ML-r2SCAN+U and HSE06 gives K$_6$ScCrF$_{12}$ in R$\bar{3}$c, #167 a static dielectric constant ε$_0$ of 6.37.

ML-HSE06 predicts that Si on Al's site in Al2GeS in P-4m2 (remark: further charges may be stable) has a (+1/0) level relative to the valence band maximum of 1.02 eV.

ML-r2SCAN predicts that a-Ge$_{25}$Sb$_{14}$S$_{61}$ (at.%) (remark: a learned potential made the glass) has a zero-frequency dielectric constant of 11.3.

ML-r2SCAN predicts that Cu and Zn on each other's sites in CuZnF5 in C2/c (charge: 0) has an antisite pair formation energy (nearby sites) of 0.70 eV.